Output of a DFT surrogate for real and hypothetical materials (not simulated directly)

According to ML-r2SCAN meta-GGA, Li5 O5 Sb1 [C2/m, #12] has a mh of 2.24 m0.